Approximate values from a learned model for known or invented materials (not calculations)

We ran ML-r²SCAN+rVV10 on NiPd2Ag6 [#162] and found that its largest principal plasma frequency is 5.83 eV. We ran ML-r2SCAN meta-GGA on USc5C5 [#12] and found that its volume is 14.6 Å³/atom. We ran ML-r2SCAN meta-GGA on ordered Zr0.5Ti1.5Ir [#99] and found that its interband ε2 averaged over 800–2500 nm is 39.0. When MgCo4(TeO3)4Br2 [C2/c] is calculated with ML-r²SCAN+U+rVV10, the m*_DOS (electrons) is 4.7 m_0. When BaSn3O4F6 [#225] is calculated with ML-r2SCAN meta-GGA, the transverse sound velocity is 2.95 km/s. When TiZn3 [#221] is calculated with ML-r2SCAN meta-GGA, the ρ_calc is 6.90 g/cc. When SmRhSi3 [#166] is calculated with ML-r2SCAN meta-GGA, the imaginary dielectric function ε2 (interband only) at 1.5 eV is 22.0. When Ba7Mn4O15 [#14] is calculated with ML-r²SCAN+U, the mh* (DOS) is 12.4 m_0. When Hf3Ti3Mo3Ir3O22 [#1] is calculated with ML-HSE06 hybrid DFT, the estimated direct band gap is 1.58 eV. When La2ScTaO7 [#74] is calculated with ML-HSE06 hybrid DFT, the estimated fundamental gap including spin–orbit effects is 5.03 eV. We ran ML-r2SCAN meta-GGA on SrMg2CuZn [#107] and found that its imaginary dielectric function ε2 (interband only) at 1.5 eV is 15.8. When Er3S2OF3 [#67] is calculated with ML-r2SCAN meta-GGA, the polaronic binding energy of a conduction electron is 131 meV. When ordered W0.25Mo0.75S2 [#187] is calculated with ML-r²SCAN+rVV10 and r²SCAN, the polaronic binding energy of a conduction electron is 0 meV. We ran ML-r2SCAN meta-GGA on Mg3Ta6Si4O26 [#189] (temperature: 300 K) and found that its lattice thermal conductivity is 3.49 W/mK. When LiBiOSe [#160] is calculated with ML-r2SCAN meta-GGA, the cohesion energy is 3.48 eV/atom. When Na3ZrCr3I11Cl6 [C2/m] is calculated with ML-r²SCAN+U, the energy separation to the next conduction band of the same spin is 0.07 eV. When C14H16O [#2] is calculated with ML-r²SCAN+rVV10, the estimated volume deformation potential of the minimum direct band gap is 0.85 eV. We ran ML-r2SCAN meta-GGA on LuFe2SiC [P-6] and found that its reflectivity at 633 nm is 50.1 %. When La2YSc4Ga3 [#115] is calculated with ML-r2SCAN meta-GGA, the imaginary dielectric function ε2 (interband only) at 2 eV is 20.1. When tetragonal PtS(101) contacted by fcc Ni(100) is calculated with ML-r²SCAN+rVV10 with HSE06 band edges (remark: this method failed a lab check), the p-type barrier height is 0.81 eV. When BaSbOF4 [Fdd2] is calculated with ML-r²SCAN+U and HSE06, the intensity of the strongest IR band is 374 km/mol. When amorphous Sb17Ag7S68Te8 is calculated with ML-r²SCAN+rVV10 (remark: a learned potential made the glass), the mean bond distance is 2.433 angstrom. We ran ML-HSE06 hybrid DFT on SrCF [C2/m] and found that its optical refractive index is 1.611. When tetragonal Sn(101) deposited on cubic ScAl3(111) is calculated with ML-r²SCAN+rVV10, the contact potential difference (CPD) is -0.12 eV. When Cs2HgSe4 [C2/m] is calculated with ML-r²SCAN+rVV10, the largest phonon band gap is 88 cm-1. We ran ML-r2SCAN meta-GGA on HfNi2Cu4 [#139] and found that its minimum unscreened ħω_p over polarizations is 3.37 eV. When Sn4P3Ga [#71] is calculated with ML-r2SCAN meta-GGA, the imaginary dielectric function ε2 (interband only) at 0.75 eV is 17.9. We ran ML-r²SCAN+rVV10 on rhombohedral NaInS2(10-14) deposited on hexagonal MoTe2(0001) and found that its interfacial dipole shift is 0.01 eV. When Ba3Zn3(TeO6)(AsO4)2 [#150] is calculated with ML-r2SCAN meta-GGA, the stiffness coefficient c44 is 34.5 GPa. When NdTiMn2Ni6 [#166] is calculated with ML-r2SCAN meta-GGA, the imaginary dielectric function ε2 (interband only) at 5 eV is 7.12. We ran ML-r2SCAN meta-GGA on SrCu(CO3)F2 [#12] and found that its stiffness coefficient c11 is 143 GPa. We ran ML-r²SCAN+rVV10 with HSE06 band edges on the trigonal CaCd2Sb2(0001)/rhombohedral RbDyS2(10-14) interface (remark: 4f levels left out) and found that its band offset CBM(CaCd2Sb2) − CBM(RbDyS2) is -0.27 eV.